Estimated by a model fitted to DFT

ML-r2SCAN+rVV10 predicts that P63/mmc Ti3Al(20-21) on P63/mmc Nb2AlC(0001) has a W_sep of 4.8 J/m2. ML-r2SCAN+rVV10 predicts that a hexagonal MoP(10-11)/orthorhombic Sr2Sn(001) junction (remark: this method failed a lab check: work of separation) has a W_sep of 1.78 J/m2. ML-r2SCAN+rVV10 gives a cubic CoSi(100)/hexagonal ZrNi3(0001) junction a W_sep of 4.08 J/m2. ML-r2SCAN+rVV10 gives a cubic Laves phase MgCu2(100)/cubic MgS(100) junction (remark: this method failed a lab check: work of separation) a W_sep of 0.84 J/m2.